Output of a DFT surrogate for materials that may not exist

| crystal | space group | system | method | remark | result |
|---|---|---|---|---|---|
| trigonal SrZn$_2$As$_2$(0001) covered by hexagonal Ti(0001), coincidence cell 2 | - | - | ML-r²SCAN+rVV10 with HSE06 band edges | this method failed a lab check | electron barrier 0.40 eV |
| MgInAlS$_4$ | Imma | - | ML-r2SCAN meta-GGA | - | hole mass 1.00 m_e |
| P63/mmc NiSb(10-11) on Fm-3m LiH(100) | - | - | ML-r²SCAN+rVV10 with HSE06 band edges | this method failed a lab check | electron barrier 1.41 eV |
| Ca$_6$AuIn$_5$(151) surface | Cmmm | - | ML-r2SCAN meta-GGA | - | work function 3.13 eV |
| amorphous Sm$_{0.8}$Hf$_{0.2}$O$_{1.37}$N$_{0.15}$ in contact with GaAs | - | - | ML-r²SCAN with hybrid band edges | a learned potential made the glass; this method failed a lab check; 4f levels left out | electron barrier 1.72 eV |
| ordered K0.5Rb0.5SbW2O8 | R3 | - | ML-HSE06 hybrid DFT | - | estimated band gap 4.08 eV |
| amorphous zirconium hafnium barium oxide (Zr$_{0.75}$Hf$_{0.2}$Ba$_{0.05}$O$_{1.95}$) | - | - | ML-r²SCAN with HSE06's shift | a learned potential made the glass; this method failed a lab check | estimated Tauc gap 5.15 eV |
| ZnSiNP | Cc | In$_{Si}$ | ML-DD-RSH-CAM | further charges may be stable | transition level above valence band (0/-1) 0.26 eV |